Estimates, from a fitted model

For each compound: ML-estimated static dielectric constant ε_s; ML-estimated elastic modulus E [GPa]; ML-estimated rigidity modulus [GPa]; ML-estimated melting point [kelvin]; ML-estimated thermal conductivity k [W/(m K)]
Ba2Co0.9Cu0.1WO6 is 20.9 160 63 1989 2.74
Ba1.9Sr0.1YNbCe0.016O6.032 is 43.2 200 80 2642 2.89
Ba2 O6 S1 Sr1 is 14.2 90 37.1 1863 1.59
Li1 O14 Pb2 Sr7 Ta1 is 19.7 120 49.5 1823 1.19
NdMg3Mn6Bi3O30 is 11.0 67 27.0 984 2.21
Bi3 Ca4 O10 Pr1 is 23.0 90 35.5 1545 1.22
Zr0.65Sc0.35O1.9091 is 25.6 240 93 2588 4.34
As1 F1 O2 is 7.3 55 23.0 566 5.9
Mg4 O10 Tl3 Y1 (Cm) is 14.8 160 61 1637 2.58
Mn1.4Ca0.6SiO4 is 10.3 130 53 1651 2.32
Cl9 Re2 Te3 is 7.8 22 8.6 588 1.18
Ba2EuTaCe0.018S6.016Se0.02 is 26.2 66 26.3 1703 0.79
Al3 Lu1 Nb4 O18 Sr2 is 23.1 180 67 1829 1.32
LuCd4Al0.3B2.7O10 is 11.6 110 40.9 1538 2.19
In0.9Sc0.1N is 12.8 150 57 1718 20.9
Fe0.46Ge0.54S is 22.4 90 34.8 1079 2.89